Neural-network predictions for possibly hypothetical materials

We ran ML-G0W0 with spin-orbit coupling on Ra3Hf4Si23N38 in Pc and found that its predicted VBM–CBM gap is 4.7 eV. We ran ML-HSE06 on RhCrYC2 in I-4m2, no. 119 and found that its predicted VBM–CBM gap is 0.0 eV. When Ce2SiS5 in P2_1/c, no. 14 is calculated with ML-HSE06, the predicted VBM–CBM gap is 3.2 eV. We ran ML-DD-r2SCANH with spin-orbit coupling on VMg2N3 in Imm2, no. 44 and found that its predicted VBM–CBM gap is 2.7 eV. We ran ML-HSE06 on PaLiK2S4 in P2/m, no. 10 and found that its predicted VBM–CBM gap is 2.7 eV. When Nd3SiAs2 in C2/m, no. 12 is calculated with ML-HSE06 (remark: 4f levels left out), the predicted VBM–CBM gap is 0.0 eV. We ran ML-GW (G0W0 from HSE06) on In2Ca3Te4 in P-3m1, no. 164 and found that its predicted VBM–CBM gap is 1.3 eV. When Ra7Ba25O32 in Pm-3m is calculated with ML-HSE06, the predicted VBM–CBM gap is 3.0 eV.